{"formula": "ZnFe₃Cr₈O₁₆", "sg": "P-4m2", "xc": "ML-r²SCAN+U and HSE06", "position of the strongest infrared absorption band [cm⁻¹]": 468}
{"formula": "trinickel aluminide", "sg": "I4/mcm", "xc": "ML-r2SCAN", "formation enthalpy with spin-orbit coupling [eV per atom]": -0.41}
{"formula": "Hf₃Pd", "sg": "I4/mmm", "xc": "ML-r²SCAN+rVV10", "average volume per atom [Å³/atom]": 19.8}
{"formula": "Ba2TeS3", "sg": "Immm", "xc": "ML-r²SCAN+rVV10", "minimal lattice thermal conductivity (k_min) [W/mK]": 0.443}